Provenance: each value below was estimated by a machine-learned model emulating the named method, and none was calculated or measured. Some random noise has been added.

Method: ML-estimated HSE06; property: binding energy (separated minus paired, all defects neutral); structure: a defect pair in Si2N2O (Cmc21) with an extra Pd atom between lattice sites next to one Fe atom in place of a host N atom; value: about 4.1 eV.
This section concerns F substituting for O in the first coordination shell of one Bi atom in place of a host O atom in SrTiO3, whose defect binding energy (pair and separate parts all uncharged, positive means bound) in ML-estimated HSE06 is 2.0 eV.
For Pt3Sn(111)/rutile-type MgF2(101) with an amount of C equivalent to 0.88 ML between film and substrate (remark: not checked against measurements), ML-estimated r2SCAN gives the film-substrate work of separation (including relaxation, with the impurity remaining on the surface where it is more stable) as about 0.2 J/m².
In this work, the binding energy (cost of moving the two defects far apart, all species neutral) for Cl substituting for Se and an extra Ta atom on the monolayer on neighbouring sites in monolayer MoSe2 at the ML-estimated HSE06 level is 2.34 eV.
ML-estimated r2SCAN+rVV10 predicts the work of separation for a layer of Ni(001) on a substrate of N-ended ε-TaN-type TaN(11-21) with B at a coverage of 1/2 ML sandwiched between them (remark: this method has passed no lab check, and failed one on pairs that react) to be 2.87 J/m2.
The ML-estimated r2SCAN best-site segregation energy (interface minus semiconductor interior) for the P-on-Si substitution at the interface of SiGe(110) with an overlayer of Pd2Si (remark: an idealized interface) is -0.7 eV.
Next is Si with the Hf interstitial sitting right next to W substituting for Si (remark: all defects neutral), where ML-estimated HSE06 puts the defect-pair binding energy at 2.45 eV.
If you need the work of separation (relaxed separated slabs minus the joined interface, per unit area, with the impurity on its preferred side) for the Pd(001)/RuO2(100) (rutile structure) boundary decorated with O at an areal density of 10.8 nm^-2 (remark: this method has passed no lab check, and failed one on pairs that react), ML-estimated r2SCAN+rVV10 gives 1.6 J/m².
